Machine-learning estimates, not calculations

Q: What does estimated r2SCAN+rVV10 give for I-42d CdGeAs2(100) on R-3 CaSnO3(01-12)?
A: The work of interfacial separation is 1.24 J m⁻².

Q: What does estimated r2SCAN+rVV10 give for NbN(101̄0) [P6̄m2]/MgAu(111) [Pm3̄m]?
A: The work of interfacial separation is 1.68 J m⁻².